A (101) slab of Tl6AtBr5 (space group C2/m, No. 12) (from the bulk band edges) was studied in ML-HSE06 hybrid DFT, where its E_vac − E_VBM equals 5.64 eV.

Within ML-HSE06 hybrid DFT, the (100) surface of Sr3Sn4P6 (space group P21/m) (from the bulk band edges) is found to have an E_vac − E_VBM of 4.02 eV.

A (114) slab of strontium yttrium copper telluride SrYCuTe3 (space group Pmmm, No. 47) (from the bulk band edges) was studied in ML-HSE06 hybrid DFT, where its E_vac − E_VBM equals 4.69 eV.

Within ML-r2SCAN meta-GGA, the (001) surface of CaNb2O6 (space group Pbcn) (from the bulk band edges) is found to have an E_vac − E_VBM of 7.83 eV.

A (001) slab of copper magnesium aluminum telluride CuMg2AlTe4 (space group I-42m, No. 121) (from the bulk band edges) was studied in ML-HSE06 hybrid DFT, where its E_vac − E_VBM equals 6.66 eV.

Within ML-r2SCAN meta-GGA, the (10-10) surface of CaB2TeO6 (space group P32) (from the bulk band edges) is found to have an E_vac − E_VBM of 7.07 eV.

The (001) surface of ThAgAsO (space group P4/nmm) (from the bulk band edges) was studied in ML-r2SCAN meta-GGA, where its E_vac − E_VBM equals 4.06 eV.

Within ML-HSE06 hybrid DFT, the (001) surface of SbOF (space group P21/c) (from the bulk band edges) is found to have an E_vac − E_VBM of 6.35 eV.

Within ML-r2SCAN meta-GGA, the (010) surface of Ge(SeO4)2 (space group C2/c) (from the bulk band edges) is found to have an E_vac − E_VBM of 9.85 eV.

Within ML-HSE06 hybrid DFT, a (01-1) slab of bismuth zirconium oxide BiZrO4 (space group P-1, No. 2) (from the bulk band edges) is found to have an E_vac − E_VBM of 6.69 eV.

Within ML-HSE06 hybrid DFT, a (010) slab of Sr2Sn(Pb4)(OH)6·6H2O (space group P-1, No. 2) (from the bulk band edges) is found to have an E_vac − E_VBM of 5.37 eV.

Within ML-HSE06 hybrid DFT, a (010) slab of Rb2K7B7TeC7F50 (space group P-1, No. 2) (from the bulk band edges) is found to have an E_vac − E_VBM of 8.16 eV.

A (110) slab of silver tungsten gold oxide AgW4Au3O12 (space group P213, No. 198) (from the bulk band edges) was studied in ML-r²SCAN+rVV10, where its E_vac − E_VBM equals 6.03 eV.

Within ML-HSE06 hybrid DFT, a (100) slab of AlBeSiO3N (space group P21/m, No. 11) (from the bulk band edges) is found to have an E_vac − E_VBM of 7.52 eV.

A (112) slab of Ga2SbS4 (space group P4/nnc, No. 126) (from the bulk band edges) was studied in ML-r2SCAN meta-GGA, where its E_vac − E_VBM equals 6.23 eV.

A (100) slab of samarium lutetium titanium oxide Sm6Lu2TiO14 (space group C2/c, No. 15) (from the bulk band edges) was studied in ML-HSE06 hybrid DFT (remark: 4f levels left out), where its E_vac − E_VBM equals 5.00 eV.